ML estimates for materials that may not exist (not calculations)

We ran ML-HSE06 hybrid DFT on N at the O position in BaO (barium oxide) (space group Fm3̄m) (remark: further charges may be stable) and found that its (0/-) defect level above the top of the valence band is 2.19 eV. We ran ML-r2SCAN+rVV10 with HSE06 band edges on C at the Bi position in Bi₂Te₃ (bismuth telluride) (space group R3̄m) (remark: further charges may be stable) and found that its (0/-) defect level above the top of the valence band is 0.10 eV. When Fe at the Sc position in Sr₂BiScO₆ (space group P2₁/c) is calculated with ML-r2SCAN with HSE06 band edges (remark: further charges may be stable), the (0/-) defect level above the top of the valence band is 3.15 eV. We ran ML-r2SCAN with HSE06 band edges on Al at the Fr position in FrMgSb (space group Pnma) (remark: further charges may be stable) and found that its (0/-) defect level above the top of the valence band is 1.18 eV.